Estimates, from a fitted model

For each compound: ML-estimated lattice parameter a [Å]; ML-estimated mean atomic volume [Å³ per atom]; ML-estimated shear modulus μ [GPa]; ML-estimated thermal conductivity [W/(m K)]
I4/mmm NaSr2Tl2O6 6.150, 14.88, 39.7, 1.59
P41 Nd6CaBr10 9.03, 32.6, 12.4, 0.68
Fm-3m Ta4Li13Br3N10 6.96, 13.30, 39.4, 2.26
P4/mbm Y2As2Cd 7.96, 24.0, 41.9, 2.49
I4/mcm SrHg2Sb2 4.973, 29.3, 15.6, 0.99
Fd-3m TaErNd2O7 9.55, 13.84, 83, 1.10
P4/nmm DyOsAsTe 4.383, 21.8, 44.8, 4.53
P-62m CeMgAl 7.71, 25.5, 30.5, 2.47
P6/mmm Nb0.55Mo0.45B2 3.060, 8.69, 207, 68
P42/mnm SnAg2Gd2 7.64, 23.9, 31.3, 12.4
R3c Ag3As0.13Sb0.87S3 11.37, 21.9, 6.8, 0.292
P6/mmm TbAl3C0.01Ni1.99 6.62, 16.01, 73, 28.8
I4/mmm Ni2Nd3O2As3 4.035, 18.17, 46.4, 3.70
Im-3 Hf22Ca13Li50 8.20, 23.5, 13.7, 26.0
Fm-3m TiAlFe1.27Ni0.73 6.074, 12.57, 105, 14.5
R3c Bi2ZrBaO6 5.773, 15.76, 34.9, 1.25